As2Mg5O10 (P-1) | ML-r²SCAN+U | predicted least direct gap 3.81 eV